Within ML-r²SCAN, the (201̄) facet of Sc₄MgSe₇ (P2₁, monoclinic) is found to have an ionization potential of 5.83 eV.
The (0001) facet of rubidium(I) oxide (Rb₂O) (R3̄m, rhombohedral) was studied in ML-r²SCAN+rVV10, where its ionization potential equals 1.54 eV.
The (112) surface of K2Cr4O13 (P-1) was studied in ML-r²SCAN, where its ionization potential equals 7.88 eV.
The (001) facet of ordered TlSn₀.₅Ge₀.₅Te₀.₅S₂.₅ (C2, monoclinic) was studied in ML-r²SCAN+rVV10, where its ionization potential equals 5.31 eV.
Within ML-r²SCAN, the (100) surface of Li4NdYMg3Sc2O11 (I-4m2) (remark: 4f levels left out) is found to have an ionization potential of 4.82 eV.
Within ML-r²SCAN, the (311) facet of AlSc₃Te₆ (Cmc2₁, orthorhombic) is found to have an ionization potential of 5.40 eV.
The (112̄) facet of SnBa₂TeO₆ (C2/m, monoclinic) was studied in ML-r²SCAN, where its ionization potential equals 5.07 eV.
The (0001) facet of GaLuO₃ (P6₃cm, hexagonal) was studied in ML-r²SCAN, where its ionization potential equals 6.21 eV.
Within ML-r²SCAN, the (110) facet of In₂BeGeN₄ (I4̄2m, tetragonal) is found to have an ionization potential of 5.45 eV.
The (110) surface of Li3LaN2 (Pmn21) was studied in ML-r²SCAN, where its ionization potential equals 2.44 eV.
The (001) surface of Bi2MgSe4 (P4122) was studied in ML-r²SCAN+rVV10, where its ionization potential equals 5.46 eV.
Within ML-r²SCAN, the (0001) facet of Al₁₂MgBa₇KSbO₂₄ (R3m, rhombohedral) is found to have an ionization potential of 2.95 eV.
Within ML-r²SCAN, the (001) facet of Bi₂O₉S₂ (P4₁2₁2, tetragonal) is found to have an ionization potential of 7.43 eV.
The (011) facet of Ca₆Si₂O (P2₁/c, monoclinic) was studied in ML-r²SCAN, where its ionization potential equals 2.67 eV.
The (201̄) facet of MoRb₈As₁₄O₄ (C2, monoclinic) was studied in ML-r²SCAN+rVV10, where its ionization potential equals 3.41 eV.
Within ML-r²SCAN+rVV10, the (111̄) facet of Ag₂MnO₄H (P2₁, monoclinic) is found to have an ionization potential of 5.79 eV.
Within ML-r²SCAN+D4, the (010) facet of Sb₂As₂O₅S (P1̄, triclinic) is found to have an ionization potential of 5.75 eV.
The (001) facet of C₆H₁₀CdN₄O₈S₂ (P2₁/c, monoclinic) was studied in ML-r²SCAN, where its ionization potential equals 6.92 eV.
The (0001) facet of In₆TeO₁₂ (R3̄, rhombohedral) was studied in ML-r²SCAN, where its ionization potential equals 7.21 eV.
Within ML-r²SCAN, the (100) surface of K4TeW2SeO12 (P213) is found to have an ionization potential of 5.39 eV.
Within ML-r²SCAN+D4, the (102) facet of LiAlS₂ (Pnma, orthorhombic) is found to have an ionization potential of 6.05 eV.
Within ML-r²SCAN, the (1-12) surface of La4MgTi3O12 (P-1) is found to have an ionization potential of 2.88 eV.
Within ML-r²SCAN, the (001) surface of Ta29PN50 (Amm2) is found to have an ionization potential of 5.23 eV.
The (110) facet of YAgTe₂ (I4̄2d, tetragonal) was studied in ML-r²SCAN, where its ionization potential equals 5.66 eV.